Values estimated by a neural network

| Formula | Symmetry | Case | Method | Remark | Result |
|---|---|---|---|---|---|
| BaV2O6 | C2/m | - | ML-DFT (r2SCAN) | - | mean lattice thermal conductivity with one isotope of each element at 300 K by the Boltzmann equation in r2SCAN 2.1 W/(m K) |
| Ir(001) on NbN(110) (rock salt structure) | - | - | ML-r2SCAN+rVV10 | this method failed a lab check | work of separation 4.6 J/m² |
| SrMgSn2O6 | Ibam | (010) surface | ML-DFT (r2SCAN) | - | ionization potential 5.9 eV |
| MoAl5 deposited on Si(110) | - | - | ML-DFT (r2SCAN) | - | interface energy 1.1 J/m² |
| triclinic Y2Sr4GeSe8 | #2 | - | ML-hybrid DFT (HSE06) | - | electronic permittivity 6.0 |
| Hg0.5Zn0.3125Mg0.1875S/Si0.6875Ge0.21875Sn0.09375 interface on a (001) GaAs substrate | - | - | ML-HSE06+SOC | this method failed a lab check | hole barrier from the first layer into the second -1.2 eV |
| amorphous Si42Al36Mg22 oxide | - | - | ML-DFT (r2SCAN) | a learned potential made the glass | formation energy -3.0 eV/atom |
| (1 0 0) monoclinic CsTe4 surface | #14 | from the bulk band edges | ML-DFT (r2SCAN) | - | ionization potential 4.1 eV |
| 2L 1T′-CrP2 | - | - | ML-r2SCAN+rVV10 | this method failed a lab check | work of separation 0.45 J/m² |
| orthorhombic Zn3Ca4Si | #25 | - | ML-DFT (r2SCAN) | - | shear modulus 21 GPa |
| cubic Zn5Be4TaSe7O4 | #216 | - | ML-DFT (r2SCAN) | - | predicted band gap 0.1 eV |
| Si15H15F3As2O2S | P-1 | - | ML-r2SCAN+rVV10 | - | mean electron effective mass 2.1 electron masses |
| tetragonal Al2Ba5Ge | #140 | - | ML-DFT (r2SCAN) | - | formation energy -0.3 eV per atom |
| orthorhombic MoBa3N4 | #61 | - | ML-DFT (r2SCAN) | - | predicted band gap 2.3 eV |
| Pna21 MgGeN2(010) on Immm Li2PdO2(001) | - | - | ML-r2SCAN+rVV10 | this method failed a lab check | work of separation 1.8 J/m² |
| (11-23) hexagonal Ni2WGe surface | #194 | - | ML-DFT (r2SCAN) | - | surface energy 2.0 J/m² |
| BaCN2 | I-42d | (100) surface | ML-r2SCAN+rVV10 | - | surface energy 0.6 J/m² |
| trigonal MgPNS2 | #156 | - | ML-r2SCAN+rVV10 | - | mean electron effective mass 0.6 electron masses |
| tetragonal In4Sc3Se | #123 | - | ML-DFT (r2SCAN) | - | formation energy -0.7 eV per atom |
| amorphous Ga17Te83 | - | - | ML-r2SCAN+rVV10 | a learned potential made the glass | formation energy -0.1 eV/atom |
| tetragonal BeGeP2 | #122 | - | ML-DFT (r2SCAN) | without LO-TO splitting | highest zone-center phonon frequency 593 cm⁻¹ |
| (1 0 0) orthorhombic Y3Ba2Ge2O8I5 surface | #32 | from the bulk band edges | ML-DFT (r2SCAN) | - | ionization potential 6.2 eV |
| In0.8125Al0.1875As0.375P0.625/ZnTe0.625S0.375 interface on a (110) In0.125Ga0.875As substrate | - | - | ML-HSE06+SOC | this method failed a lab check | electron barrier from the first layer into the second 0.4 eV |
| tetragonal Pd8Sn7Mg16FeAs32 | #81 | - | ML-DFT (r2SCAN) | - | bulk modulus 66 GPa |